Predictions of a model fitted to DFT for known or invented materials

tetragonal GeOOsTh (P4/nmm) | ML-r²SCAN | K$_{0}$: 136 GPa
monoclinic HHoO$_{2}$(0 0 1) slab (P2$_{1}$/m), from the bulk band edges | ML-r²SCAN (remark: 4f levels left out) | valence band maximum below the vacuum level: 4.7 eV
orthorhombic Al$_{2}$TiO$_{5}$(010)/monoclinic XeF$_{4}$(10$\bar{2}$) heterojunction | ML-r2SCAN+rVV10 with HSE06 band edges | hole barrier from Al$_{2}$TiO$_{5}$ into XeF$_{4}$: 0.6 eV
triclinic Li$_{2}$PSe$_{16}$Tl$_{13}$U$_{3}$ (P$\bar{1}$) | ML-r2SCAN+rVV10 | shear modulus μ: 11 GPa
LiY3SiS7 (P-1) | ML-DD-r2SCANH with spin-orbit coupling | estimated E$_{gap}$: 3.6 eV
monoclinic Ba$_{3}$Nb$_{2}$ (P2$_{1}$/m) | ML-r²SCAN | bare plasma frequency ω$_{pl}$: 1.7 eV
monoclinic HfK$_{2}$MgS$_{4}$ (P2/m) | ML-r²SCAN | r2SCAN electronic dielectric constant: 5.0
tetragonal Br$_{4}$Li$_{2}$Pd(1 1 1) slab (P4/mmm), from the bulk band edges | ML-r2SCAN+rVV10 | valence band maximum below the vacuum level: 6.5 eV
tetragonal ordered K$_{2.625}$Rb$_{0.375}$MgBr$_{5}$ (I4/mcm) | ML-HSE06 | estimated E$_{gap}$: 5.1 eV
cubic AgCl(110)/anti-K2NiF4-type Ca$_{4}$P$_{2}$O(001) heterojunction | ML-r2SCAN+rVV10 with HSE06 band edges | hole barrier from AgCl into Ca$_{4}$P$_{2}$O: -1.2 eV
trigonal CuIn$_{5}$O$_{3}$Te$_{17}$Zn$_{12}$ (P3), point defect O$_{Zn}$ | ML-r2SCAN with HSE06 band edges (remark: further charges may be stable) | ε(+/0) − E$_{v}$: 0.1 eV
amorphous Si91La6Ti3 oxide | ML-r²SCAN (remark: a learned potential made the glass) | formation energy per atom: -3.0 eV/atom
melt-quenched amorphous Al-B-Ga-O (cation ratio Al:B:Ga = 54:27:19) | ML-r2SCAN+rVV10 (remark: a learned potential made the glass) | mass per unit volume: 3.3 g/cm^3
cubic AgAs$_{3}$O$_{9}$Rb$_{2}$ (P2$_{1}$3) | ML-DD-r2SCANH with spin-orbit coupling | estimated E$_{gap}$: 5.8 eV
tetragonal GaH$_{8}$N$_{4}$Rb (P4/n) | ML-r2SCAN and r2SCAN+rVV10 | high-frequency dielectric constant ε$_{∞}$: 2.7
amorphous Si80Ta20 oxide | an ML model of a learned potential | density (d): 3.2 g/cm^3
monoclinic CdCu$_{2}$GeS$_{2}$Se$_{2}$ (C2), point defect Sm$_{Cd}$, Δμ at the growth limit of lowest defect ΔH$_{f}$ | ML-r2SCAN with HSE06 band edges (remark: further charges may be stable) | E$_{form}$ (E$_{F}$ at midgap): 1.4 eV
Fm-3m Cs2PbCl6(110) on R-3c LaAlO3(10-14) | ML-r2SCAN+rVV10 (remark: this method failed a lab check) | ideal work of separation (W$_{sep}$): 0.6 J m-2
Cr(110)/Ta-terminated aluminium diboride-structured TaB$_{2}$(0001) | ML-r2SCAN+rVV10 (remark: this method failed a lab check) | separation work: 5.0 J m-2
junction between ZnTe and Mg$_{0.6875}$Zn$_{0.3125}$Te grown on GaSb(001) | ML-HSE06 + spin-orbit coupling (remark: this method failed a lab check) | hole barrier from ZnTe into Zn$_{0.3125}$Mg$_{0.6875}$Te: 0.4 eV
orthorhombic B$_{2}$C$_{16}$Ca (Cmmm) | ML-PBEsol | electron-phonon resistivity at 300 K: 12 μΩ·cm
Au in the Cu matrix (T = 550 K) | ML-r²SCAN | grain boundary segregation free energy: -0.3 eV
hexagonal F$_{2}$OSTb$_{2}$ (P6$_{3}$/m), 300 K | ML-r²SCAN | lattice thermal conductivity κ$_{pure}$ of isotopically pure material: 4 W/m·K
cubic Si(110)/monoclinic Y$_{2}$S$_{3}$(10$\bar{1}$) heterojunction | ML-r2SCAN+rVV10 with HSE06 band edges | hole barrier from Si into Y$_{2}$S$_{3}$: 1.3 eV
Be(0001)/lithium niobate-structured LiTaO$_{3}$(10$\bar{1}$0) | ML-r2SCAN+rVV10 (remark: this method failed a lab check) | separation work: 1.0 J m-2
amorphous Sn49In43Ga8 oxide | ML-r2SCAN+rVV10 (remark: a learned potential made the glass) | formation energy per atom: -1.8 eV/atom
monoclinic Np$_{4}$O$_{23}$Rb$_{6}$Sr$_{2}$V$_{3}$ (Pm) | ML-r2SCAN+U | estimated E$_{gap}$: 1.4 eV
Ba2ZnO3 (Pnma), at 300 K | ML-r2SCAN+rVV10 | lattice thermal conductivity κ$_{pure}$ of isotopically pure material: 2.8 W/m·K
RbNdTe2 (R-3m), temperature: 300 | ML-r2SCAN+rVV10 | average lattice thermal conductivity κ$_{L}$ at 300 K without isotope scattering (Boltzmann transport equation, r2SCAN): 2.5 W/m·K
tetragonal ordered Sn$_{0.25}$Ge$_{0.25}$Si$_{0.5}$ (I$\bar{4}$2d) | ML-r²SCAN | r2SCAN electronic dielectric constant: 14
triclinic CuO$_{48}$P$_{16}$Pb$_{3}$Zn$_{4}$ (P1) | ML-r²SCAN | ΔE$_{f}$: -2.2 eV/atom
amorphous SiO$_{2}$/HfO$_{2}$ with a dipole layer of Pa oxide (3.6×10¹⁴ cations/cm²) | ML-r²SCAN (remark: a learned potential made the glass; this method failed a lab check; the HfO2 is largely crystalline) | V$_{th}$ shift: -0.21 V